# A fitted model's guesses (not calculations)

- ordered Mg0.8Cd0.2Se0.1S0.9 [P3m1, No. 156]: ML-r2SCAN and r2SCAN+rVV10 electronic dielectric constant 4.22
- amorphous Si56Y44 oxynitride with 32% N: ML-r2SCAN (remark: a learned potential made the glass) predicted band gap Eg including band-tail states 3.56 eV
- amorphous Si0.125C0.667N0.208:H (28 at.% H, 3.075 g/cm3): ML-r2SCAN+rVV10 (remark: a learned potential made the glass) formation energy relative to the pure elements 0.11 eV/atom
- Ba3 Ce1 P1 S6 [R-3c, No. 167]: ML-HSE06 predicted electronic band gap 2.31 eV